{"formula": "CsTl3Cl6", "sg": "P21/c, no. 14", "xc": "ML-r²SCAN + spin-orbit coupling", "conduction-band spin-splitting coefficient α [eV Å]": 0.0000}
{"formula": "CaSb2F12", "sg": "P-1, no. 2", "xc": "ML-r²SCAN + spin-orbit coupling", "conduction-band spin-splitting coefficient α [eV Å]": 0.0000}